# A fitted model's guesses for possibly hypothetical materials (not simulated directly)

With ML-r2SCAN+rVV10, we obtain for zinc-blende BeTe (110) with a cubic CsAu (110) overlayer an interfacial dipole energy of -1.87 eV.
Calculations on the HfGa₃/CdSe (101̄0) contact with ML-r2SCAN with HSE06 band edges (remark: this method failed a lab check) yield a barrier height Φ_Bp of 1.59 eV.